Predictions of a model fitted to DFT for known or invented materials:

BaLa2O4 (Pnma) / ML-SCAN / density 6.34 g/cm³